Estimated by a model fitted to DFT

formula	functional	remark	separation work [J/m^2]
hexagonal MoP(0001) on top of cubic NdB6(111)	estimated r2SCAN+rVV10	-	3.57
orthorhombic YScO3(100) on top of tetragonal Cu2WS4(001)	estimated r2SCAN+rVV10	-	0.35
tetragonal Mo2B(001) on top of cubic BaO(100)	estimated r2SCAN+rVV10	this method failed a lab check: work of separation	1.45
cubic NaBr(100) on top of cubic RbF(100)	estimated r2SCAN+rVV10	-	0.22
tetragonal Sn(101) on top of hexagonal Hf(10-11)	estimated r2SCAN+rVV10	-	3.1
Pnma Cr3C(010) on Cmcm YGe(001)	estimated r2SCAN+rVV10	-	3.45
orthorhombic CaSnO3(001) on top of tetragonal CuInS2(110)	estimated r2SCAN+rVV10	-	1.07
cubic Pt(100) on top of cubic AuZn(111)	estimated r2SCAN+rVV10	-	3.73
tetragonal SnF4(001) on top of cubic ZnSe(110)	estimated r2SCAN+rVV10	-	0.19
orthorhombic V3B4(001) on top of tetragonal MoSi2(101)	estimated r2SCAN+rVV10	-	4.62
Pm-3m LaZn(100) on R-3m PtCoO2(01-12)	estimated r2SCAN+rVV10	-	3.2
cubic BaSnO3(110) on top of orthorhombic CaZrO3(001)	estimated r2SCAN+rVV10	-	3.07
Pm-3m TbMg(111) on P63/mmc Mg(10-10)	estimated r2SCAN+rVV10	-	1.65
Pm-3m HfIr3(100) on P-3m1 MgBr2(0001)	estimated r2SCAN+rVV10	this method failed a lab check: work of separation	0.41
rhombohedral Ca2AsI(10-14) on top of rhombohedral B6As(10-11)	estimated r2SCAN+rVV10	-	1.11
cubic Au(100) on top of rhombohedral TlSbTe2(10-14)	estimated r2SCAN+rVV10	this method failed a lab check: work of separation	1.27